Surrogate-model predictions

ML-predicted HSE predicts that Zn on Ga's site next to interstitial Na in zinc-blende GaSb (F-43m) has a binding energy (positive if they attract) (Fermi level at the conduction band's bottom) of 0.32 eV.
ML-predicted HSE predicts that Be on Ga's site next to Re on Ga's site in beta-Ga2O3 (C2/m) has a binding energy (positive if they attract) (Be_Ga(-1) + Re_Ga(+2) → Be_Ga–Re_Ga(+1)) of 0.96 eV.